Estimates from a network trained on simulations for known or invented materials (not simulated directly)

[ML-r2SCAN+rVV10] C5H9NO6P2S (P-1): electron effective mass m* = 7.8 m0
[ML-r2SCAN+U] KFeNi3Ag2F12 (P-1): electron effective mass m* = 21.5 m0
[ML-DFT-r2SCAN] NaPbMoO4(CrO4) (I-4): electron effective mass m* = 2.49 m0
[ML-r2SCAN+rVV10] Rb3KVCl6 (R-3c): electron effective mass m* = 12.0 m0
[ML-r2SCAN+rVV10] Sr2CaAs2 (Cmc21): electron effective mass m* = 0.42 m0
[ML-r2SCAN+rVV10] cesium tetrachlorogallate (Pnma): electron effective mass m* = 0.57 m0
[ML-r2SCAN+rVV10] Pb4SBr6 (P4bm): electron effective mass m* = 0.50 m0
[ML-DFT-r2SCAN] BaTi(TlO3)2 (R-3): electron effective mass m* = 0.48 m0
[ML-DFT-r2SCAN] NiMg(SeO3)2 (C2/m): electron effective mass m* = 3.9 m0
[ML-DFT-r2SCAN] Th2TiO6 (thorium titanium oxide) (C2/c): electron effective mass m* = 8.4 m0
[ML-r2SCAN+U] PbTi2O2(PO4)2 (P2_1/c): electron effective mass m* = 8.6 m0
[ML-r2SCAN+rVV10] C12H15Br3 (P-1): electron effective mass m* = 2.71 m0